Estimates for ideal, clean interfaces

Crystal, Method, Remark, Result
barium tritelluride (001)/cobalt sulfarsenide (010), ML-predicted r2SCAN+rVV10, -, work of separation (WoS) 0.7 J/m^2
ditantalum nitride (10-10)/tantalum triselenide (001), ML-predicted r2SCAN+rVV10, -, work of separation (WoS) 2.1 J/m^2
Pmmn Cu3Sn(001) on Pmc21 AlInN2(110) [wurtzite (10-10)], ML-predicted r2SCAN+rVV10, this method failed a lab check: work of separation, work of separation (WoS) 1.7 J/m^2
P63/mmc VP(10-10) on C2/m TiO(20-1), ML-predicted r2SCAN+rVV10, -, work of separation (WoS) 2.2 J/m^2
lanthanum oxyfluoride (100)/copper gallium diselenide (101), ML-predicted r2SCAN+rVV10, -, work of separation (WoS) 0.5 J/m^2
indium(101)/SrTl(100), ML-predicted r2SCAN+rVV10, -, work of separation (WoS) 1.4 J/m^2
cerium(001)/tin monoxide (001) interface, ML-predicted r2SCAN+rVV10, this method failed a lab check: a work of adhesion's change between two substrates, interfacial cleavage energy 0.9 J/m^2
titanium digermanide (010)/Ba5Ta4O15(0001), ML-predicted r2SCAN+rVV10, this method failed a lab check: work of separation, work of separation (WoS) 0.4 J/m^2
YPd3(111)/vanadium dihydride (111), ML-predicted r2SCAN+rVV10, -, work of separation (WoS) 2.6 J/m^2
tin(100)/tantalum pentoxide (111) interface, ML-predicted r2SCAN+rVV10, this method failed a lab check: a work of adhesion's change between two substrates, interfacial cleavage energy 0.5 J/m^2
aluminum(111)/ThNi2(10-10), ML-predicted r2SCAN+rVV10, -, work of separation (WoS) 4.1 J/m^2
P-3m1 Co2AlSi2(11-20) on R-3m Ba3As2O8(01-12), ML-predicted r2SCAN+rVV10, this method failed a lab check: work of separation, work of separation (WoS) 0.8 J/m^2
lead(111)/N-terminated ditantalum nitride (−12−11) interface, ML-predicted r2SCAN+rVV10, "this method has passed no lab check, and failed one on pairs that react", interfacial cleavage energy 1.5 J/m^2
Cmcm YGe3(010) on Pnnm FeP2(010), ML-predicted r2SCAN+rVV10, this method failed a lab check: work of separation, work of separation (WoS) 2.2 J/m^2
Nb3Si(100)/molybdenum disilicide (001), ML-predicted r2SCAN+rVV10, -, work of separation (WoS) 3.7 J/m^2
chromium(110)/cuprous oxide (110), ML-predicted r2SCAN+rVV10, this method failed a lab check: work of separation, work of separation (WoS) 3.2 J/m^2